Machine-learning estimates, not calculations

Calculations on tetragonal InBi (001)/monoclinic ZrTe3 (001) with ML-predicted r²SCAN+rVV10 yield a work of separation of 0.32 J/m². With ML-predicted r²SCAN+rVV10, we obtain for Cmce CoGe2(201) on P63mc MoN(10-11) a work of separation of 2.94 J/m². With ML-predicted r²SCAN+rVV10, we obtain for I-42d ZnSnP2(110) on F-43m ThNiSn(110) a work of separation of 1.86 J/m². With ML-predicted r²SCAN+rVV10, we obtain for FeB-type ZrGe (110)/hexagonal La (0001) a work of separation of 2.25 J/m². Calculations on I41/amd Mo2N(100) on R-3m TlSbTe2(0001) with ML-predicted r²SCAN+rVV10 (remark: this method failed a lab check: work of separation) yield a work of separation of 0.86 J/m². With ML-predicted r²SCAN+rVV10, we obtain for face-centered cubic Pd (111)/hexagonal Ti (10-10) a work of separation of 5.48 J/m². Calculations on P-6m2 WN(0001) on R3m GeTe(11-20) with ML-predicted r²SCAN+rVV10 (remark: this method failed a lab check: work of separation) yield a work of separation of 2.45 J/m². With ML-predicted r²SCAN+rVV10, we obtain for chalcopyrite CaGeN2 (110)/rhombohedral BaTiF6 (01-12) a work of separation of 0.81 J/m².